Estimates for ideal, clean interfaces

## film of tetragonal TaNi2 (112) on orthorhombic Nb3B4 (001)
ML-predicted r2SCAN+rVV10 results
work of separation W_sep: 5.63 J/m^2